The (0001) face of Sc3Ga (R-3m, rhombohedral) was studied in ML-r2SCAN, where its electron work function equals 3.54 eV.
The (110) face of CrMnRuSb (F-43m, cubic) was studied in ML-r2SCAN+rVV10, where its electron work function equals 4.40 eV.
Within ML-PBEsol, the (10-14) face of Sc2SnN (P63/mmc, hexagonal) is found to have an electron work function of 3.34 eV.
Within ML-r2SCAN, the (101) face of AgGe3S4 (Immm, orthorhombic) is found to have an electron work function of 4.98 eV.
Within ML-r2SCAN, the (100) face of Fe7Sn8 (P2/m, monoclinic) is found to have an electron work function of 4.37 eV.
The (130) face of Zr2Ga2Al (Fdd2, orthorhombic) was studied in ML-r2SCAN, where its electron work function equals 4.14 eV.
The (010) face of Cr8Ge8As7S (Immm, orthorhombic) was studied in ML-PBEsol, where its electron work function equals 4.74 eV.
Within ML-LDA, the (110) face of IrGeAs (C2/m, monoclinic) is found to have an electron work function of 5.02 eV.
The (111) face of LaZr3Ir4 (Cmmm, orthorhombic) was studied in ML-r2SCAN, where its electron work function equals 3.38 eV.
Within ML-r2SCAN, the (0001) surface of Ti4CoBe3 (R-3m) is found to have an electron work function of 3.73 eV.
Within ML-LDA, the (111) face of Ir3Sn7 (Im-3m, cubic) is found to have an electron work function of 4.47 eV.
Within ML-r2SCAN, the (110) surface of ZrVCr5Fe (C2) is found to have an electron work function of 3.85 eV.
The (101) face of ErNiGe (Pnma, orthorhombic) was studied in ML-r2SCAN, where its electron work function equals 3.06 eV.
The (110) surface of V2GeSi3 (P4mm) was studied in ML-r2SCAN, where its electron work function equals 4.17 eV.
The (10-10) surface of Zr9Mo4B (P63/mmc) was studied in ML-r2SCAN, where its electron work function equals 3.48 eV.
The (001) face of Ca3NiZn2 (Pnma, orthorhombic) was studied in ML-r2SCAN, where its electron work function equals 2.84 eV.